Machine-learning estimates, not calculations

Formula  Method  Remark  W_sep [J/m2]
Be(0001) in contact with PdCoO₂(011̄1)  ML-predicted r²SCAN+rVV10  this method has passed no lab check, and failed one on pairs that react  3.52
film of FeCo(110) on AuZn(111)  ML-predicted r²SCAN+rVV10  -  2.99
Fm-3m ZrB12(100) on Pnma HfSi(210)  ML-predicted r²SCAN+rVV10  -  3.4
film of Mo(100) on RuO₂(100)  ML-predicted r²SCAN+rVV10  -  4.03